Approximate values from a learned model for materials that may not exist (not calculations)

ML-r²SCAN+rVV10 with HSE06 band edges predicts that Zn(0001) on HfSiO4(101) (zircon structure) has an n-type barrier height of 3.3 eV.
ML-DFT-r2SCAN gives Hf3O52Ru14Ti9 (C2/c, monoclinic) a shear modulus μ of 96 GPa.
ML-DFT-HSE06 predicts that nickel niobate (P-1, triclinic) has a predicted band-gap energy of 4.1 eV.
ML-r²SCAN+rVV10 gives AgNa2Sb(211) surface (F-43m, cubic) an E_surf of 0.6 J/m2.
ML-DFT-r2SCAN gives DyN4Zr5(102) surface (C2, monoclinic) a S adsorption energy (r2SCAN) of -3.9 eV.
ML-DFT-PBEsol predicts that La2Pd17Sr5 (Cmm2, orthorhombic) has a ρ(300 K) of 34 uOhm cm.
ML-r²SCAN+rVV10 gives Be4BrN7Ru2Y4(001) surface (I4/mmm, tetragonal) a work function Φ of 3.8 eV.
ML-DFT-r2SCAN predicts that Sr4Ca9Cd4O17 (P4/mmm) (remark: without LO-TO splitting) has a top zone-centre optical mode of 551 cm-1.
ML-DFT-r2SCAN predicts that BaCu2F8(001) surface (C2, monoclinic) (from the bulk band edges) has an IP of 9.3 eV.
ML-DFT-r2SCAN gives the neutral Mg vacancy in calcium magnesium pyrophosphate (P21/c, monoclinic) (Mg-rich) an E_f of 10.7 eV.
ML-r²SCAN+rVV10 gives Rh(001) on LaPO4(001) (monazite structure) (remark: this method failed a lab check) a separation work of 1.1 J/m2.
ML-evGW0 predicts that O5TiY2 (Pnma, orthorhombic) has a predicted band-gap energy of 6.2 eV.
ML-DFT-r2SCAN predicts that Fe3Ir(30-31) surface (P-6m2, hexagonal) has a work function Φ of 4.4 eV.
ML-DFT-r2SCAN gives Be9Mo5N15Y(0001) surface (P-62m, hexagonal) an IP of 3.3 eV.
ML-r²SCAN with hybrid band edges predicts that the amorphous Sc0.7Ti0.3O1.65–InGaAs2 interface (remark: a learned potential made the glass; this method failed a lab check) has a CBO (Sc0.7Ti0.3O1.65 relative to InGaAs2) of 2.2 eV.
ML-DFT-r2SCAN predicts that N2S2TaWZr4 (Pmma, orthorhombic) has a bulk modulus K of 192 GPa.
ML-r²SCAN+rVV10 predicts that MnO2(100) (P42/mnm) grown on AlN(10-10) (P63mc) (remark: this method failed a lab check) has an ideal work of separation (W_sep) of 2.2 J/m2.
ML-r²SCAN+rVV10 with HSE06 band edges gives AgInS2(101) (I-42d) on Ge(100) (Fd-3m) a VBO (AgInS2 relative to Ge) of -1.2 eV.
ML-HSE06 + SOC gives the GaAs1−xSbx (x = 0.8125)/Al0.0625Ga0.9375As0.75Sb0.25 heterojunction, strained to In0.625Ga0.375As (001) (remark: this method failed a lab check) a CBO (Al0.0625Ga0.9375As0.75Sb0.25 relative to GaAs0.1875Sb0.8125) of -0.3 eV.
ML-RPBE predicts that Nb2Rh(111) surface (Fmmm, orthorhombic) has a RPBE-calculated oxygen adsorption energy ΔE_O* of -2.1 eV.
ML-DFT-HSE06 gives amorphous As56Ga10Se27Te7 (remark: a learned potential made the glass) a predicted band gap (tail states excluded) of 1.7 eV.
ML-DFT-r2SCAN predicts that BaAu2Sb2 (P4/nmm) has a ρ(300 K) of 35 uOhm cm.
ML-DFT-r2SCAN predicts that TaPdB2 (P21/m) has a ΔHf of -0.5 eV per atom.
ML-r²SCAN+rVV10 gives YN(100) (Fm-3m) grown on Pd7Se4(010) (P21212) (remark: this method failed a lab check) an ideal work of separation (W_sep) of 1.7 J/m2.
ML-DFT-r2SCAN predicts that As4V (I4/mmm, tetragonal) has a ΔHf of -0.1 eV per atom.
ML-DFT-r2SCAN gives InS3Sc(001) surface (Pnma, orthorhombic) an IP of 6.7 eV.
an ML model of the study of adsorption in HSE06 (starting from r²SCAN's structures) predicts that AlMg2N2(110) surface (Cmmm, orthorhombic) has a HSE06-calculated hydrogen adsorption energy ΔE_H of -0.7 eV.
ML-r²SCAN+rVV10 predicts that Br6Fr3Sn (R-3, rhombohedral) has a conduction-band effective mass of 2.1 m_e.
ML-DFT-HSE06 gives Ba4O10Zr3 (I4/mmm, tetragonal) a high-frequency relative permittivity of 4.1.
ML-DFT-r2SCAN predicts that amorphous Si25.5La8.6Al3.4O49.4N13.1 (remark: a learned potential made the glass) has a predicted Eg (with band tails) of 3.5 eV.
ML-DFT-HSE06 predicts that K2O4SnSr (I-4, tetragonal) has a ΔHf of -1.9 eV per atom.
ML-DFT-r2SCAN predicts that Al6Ca5Ce (Amm2, orthorhombic) has a predicted band-gap energy of 0.0 eV.